Machine-learning estimates, not calculations

{"formula": "Ni(111) (Fm-3m)/ThCl4(101) (I4_1/amd) stack", "xc": "ML-r2SCAN+rVV10", "remark": "this method failed a lab check: work of separation", "work of interfacial separation [J/m^2]": 0.8}
{"formula": "WSi2(001) (I4/mmm)/HoTl(110) (Pm-3m) stack", "xc": "ML-r2SCAN+rVV10", "work of interfacial separation [J/m^2]": 2.8}
{"formula": "ScSi(001) (Cmcm)/LaCuO3(11-20) (R-3c) stack", "xc": "ML-r2SCAN+rVV10", "work of interfacial separation [J/m^2]": 3.9}
{"formula": "Fm-3m Co(100) on P-3m1 CaMg2N2(10-11)", "xc": "ML-r2SCAN+rVV10", "remark": "this method failed a lab check: work of separation", "work of interfacial separation [J/m^2]": 1}